- U6Ge2Sb in P-62m: ML-r²SCAN product of resistivity and electron mean free path along the least favourable axis 42.9 ×10⁻¹⁶ Ω m²
- Ca₄Mg₄Zn₂Rh in Immm: ML-r²SCAN interband part of Im ε(ω) at a photon energy of 2 eV 9.1